Note: every value here is a machine-learned estimate of the named method's result; none was calculated or measured. Some random noise has been added.

For a system consisting of an overlayer of Sb(0001) on β-gallia-type Al2O3(100) with 6.1 C atoms per square nanometre at the buried interface (remark: this method failed a lab check: a work of adhesion's change between two substrates), the surrogate r2SCAN+rVV10 impurity-modified work of separation is 0.3 J/m².
We consider RuAl(110) on MoB(112) (α-MoB structure) with B impurities at 2.6e14 cm⁻² trapped beneath the film (remark: this method has passed no lab check, and failed one on pairs that react), for which the surrogate r2SCAN+rVV10 relaxed work of separation is 4.52 J/m².
Checked the surrogate r2SCAN+rVV10 work of separation for the Sn(100)/B-type pentoxide-type Nb2O5(111) interface with 6.9 atoms of Cl per square nanometre (remark: this method failed a lab check: a work of adhesion's change between two substrates) and got about 0.81 J/m².
The separation energy per unit area (after relaxation, impurity kept on the side that minimizes the energy) that surrogate r2SCAN+rVV10 assigns to NiAl(110) in contact with TiB(101) (FeB structure) across an interface containing C at a dose of 2.9e14 cm^-2 (remark: this method has passed no lab check, and failed one on pairs that react) is 2.8 J/m2.
Using surrogate r2SCAN, we find that the relaxed film-substrate work of separation for a layer of Nb(110) on a substrate of ilmenite-type MgTiO3(10-14) with H impurities at 8.0e14 cm⁻² sandwiched between them (remark: not checked against measurements) is 1.11 J/m².
As for Cr(110) bonded to SrF2(111) (fluorite structure) with 1.3e15 F atoms per square centimetre in between (remark: this method failed a lab check: a work of adhesion's change between two substrates), the relaxed interfacial work of separation with surrogate r2SCAN+rVV10 comes out at 0.5 J/m2.
Note that the surrogate r2SCAN+rVV10 relaxed work of separation (cost per unit area of detaching the film, with the impurity on the more favourable face) for Rh(111)/Ga2O3(100) (β-gallia structure) with O impurities at 1.0e15 cm⁻² between film and substrate (remark: this method failed a lab check: a work of adhesion's change between two substrates) is 0.6 J/m2.
For a system consisting of Ag(111)/β-YF3-type YF3(001) with Cl at 2.3 atoms per nm² between film and substrate (remark: this method failed a lab check: a work of adhesion's change between two substrates), the surrogate r2SCAN+rVV10 relaxed work of separation (cost per unit area of detaching the film, with the impurity on the more favourable face) is 0.4 J/m².
We consider the NiAl(110)/YB2(10-11) (aluminium diboride structure) interface with H at 2/3 monolayer coverage (remark: not checked against measurements), for which the surrogate r2SCAN relaxed work of adhesion is 0.8 J/m2.
Method: surrogate r2SCAN+rVV10; property: impurity-modified work of separation; structure: the Nb(110)/CrB-type NbB(111) junction incorporating 2.4e14 Cl atoms per square centimetre (remark: this method has passed no lab check, and failed one on pairs that react); value: 3.3 J/m².
Method: surrogate r2SCAN; property: work of separation (relaxed separated slabs minus the joined interface, per unit area, with the impurity on its preferred side); structure: an interface holding Mn at a dose of 8.6e14 cm^-2 between Al(001) and Al-ended aluminium diboride-type AlB2(0001) (remark: not checked against measurements); value: 3.3 J/m2.
Modelling the interface between Bi(0001) and W-ended WC(0001) (tungsten carbide structure) containing N at an areal density of 5.1 nm^-2 (remark: not checked against measurements) with surrogate r2SCAN, one finds that the work of adhesion (energy per area to part the interface into relaxed surfaces, leaving the impurity where the energy is lower) is about 0.7 J/m².
We consider the Ga(010)/ZrO2(110) (polar orthorhombic hafnia structure) stack with 6.3e14 S atoms per square centimetre between the layers (remark: this method failed a lab check: a work of adhesion's change between two substrates), for which the surrogate r2SCAN+rVV10 work of separation (relaxed separated slabs minus the joined interface, per unit area, with the impurity on its preferred side) is 1.2 J/m².
The short answer is that the surrogate r2SCAN relaxed work of adhesion for a layer of Mg(0001) on a substrate of FeB-type TiB(101) with a sheet density of 4.3e14 Cr atoms per cm² sandwiched between them (remark: not checked against measurements) is about 2.5 J/m2.
For a system consisting of Sn(100) bonded to MoN(0001) (δ-MoN structure) with 2.6 atoms of O per square nanometre in between (remark: this method has passed no lab check, and failed one on pairs that react), the surrogate r2SCAN+rVV10 film-substrate work of separation (including relaxation, with the impurity remaining on the surface where it is more stable) is 1.3 J/m2.
The work of adhesion (energy per area to part the interface into relaxed surfaces, leaving the impurity where the energy is lower) obtained with surrogate r2SCAN+rVV10 for In(101) on caesium chloride-type RuSi(110) with O at 1.09 monolayer coverage where the two meet (remark: this method has passed no lab check, and failed one on pairs that react) is about 1.3 J/m2.
When W(110) on Ta-ended TaN(10-12) (tungsten carbide structure) with 0.83 ML of B trapped beneath the film (remark: this method has passed no lab check, and failed one on pairs that react) is treated with surrogate r2SCAN+rVV10, the relaxed interfacial work of separation is 5.0 J/m².
Q: What is the surrogate r2SCAN+rVV10 relaxed adhesion energy (work per area to split the interface, minimized over which surface keeps the impurity) for In(101) bonded to cubic perovskite-type SrMoO3(110) with Al at 3.6 atoms per nm² in between (remark: this method has passed no lab check, and failed one on pairs that react)? A: 1.5 J/m2.
